CoEu₂BaO₅ (Immm)'s room-temperature ML-estimated bulk modulus B is 136 gigapascals.
GdAlSi2's room-temperature ML-estimated bulk modulus B is 88 gigapascals.
GaZnDy's room-temperature ML-estimated bulk modulus B is 87 gigapascals.
CrC₂'s room-temperature ML-estimated bulk modulus B is 321 gigapascals.